Machine-learning estimates, not calculations

1. alpha-calcium fluoride, interstitial C neighboring In on the Ca site: estimated HSE binding energy (positive if they attract) (In_Ca(+1) + C_i(+1) → In_Ca–C_i(+2)) -0.13 eV
2. Si2N2O (Cmc21), Hf on Si's site next to a vacancy of O: surrogate HSE binding energy (positive if they attract) (Hf_Si(0) + v_O(0) → Hf_Si–v_O(0)) 0.79 eV
3. rhombohedral perovskite lanthanum aluminate, interstitial C neighboring Si on the Al site: estimated HSE binding energy (positive if they attract) (Si_Al(+1) + C_i(-1) → Si_Al–C_i(0)) 0.49 eV
4. monoclinic HfO2 (P21/c), K on Hf's site next to Nb on Hf's site: estimated HSE binding energy (positive if they attract) (Fermi level at mid-gap) 1.04 eV
5. cubic scandium oxide (#206), vacancy on the Sc sublattice neighboring Sn on the Sc site: estimated HSE binding energy (positive if they attract) (Sn_Sc(+1) + v_Sc(-3) → Sn_Sc–v_Sc(-2)) 0.87 eV
6. monoclinic gallium oxide, native O interstitial neighboring Li on the Ga site: ML-predicted HSE binding energy (positive if they attract) (Li_Ga(-1) + O_i(0) → Li_Ga–O_i(-1)) 1.59 eV
7. 4H-silicon carbide, interstitial Fe neighboring a native C interstitial: ML-estimated HSE binding energy (positive if they attract) (C_i(-1) + Fe_i(0) → C_i–Fe_i(-1)) 2.07 eV
8. rutile titanium dioxide, Mn diffusing interstitially, net charge 0: ML-estimated HSE migration barrier 0.64 eV
9. zinc-blende ZnSe, C diffusing interstitially, net charge +4: surrogate r²SCAN migration barrier 1.44 eV
10. cubic zinc telluride, F on the Te site neighboring Cl on the Te site: estimated HSE binding energy (positive if they attract) (Fermi level at the conduction band's bottom) 0.19 eV
11. rutile tin dioxide (#136), Re on the Sn site neighboring Ca on the Sn site: ML-predicted HSE binding energy (positive if they attract) (Fermi level at mid-gap) 2.87 eV
12. WSe2 (P63/mmc), Sn migration by the interstitial mechanism, bulk 2H, charge 0: ML-estimated r²SCAN migration barrier 1.14 eV
13. α-quartz silica (#154), interstitial Na neighboring interstitial Cu: estimated HSE (remark: shallow levels aren't counted) transition level above valence band (+3/+2) 0.91 eV
14. hexagonal lanthanum oxide (#164), interstitial Cr neighboring Si on the La site: surrogate HSE binding energy (positive if they attract) (between neutral defects) 1.3 eV
15. monoclinic zirconia (#14), P on the Zr site neighboring Mo on the Zr site: ML-predicted HSE (remark: shallow levels aren't counted) transition level below conduction band (+1/-1) 1.13 eV
16. Ge (Fd-3m), Na migration by the vacancy mechanism, diamond-cubic, on Ge's site, paired with a vacancy of Ge, charge +1: surrogate r²SCAN migration barrier 1.55 eV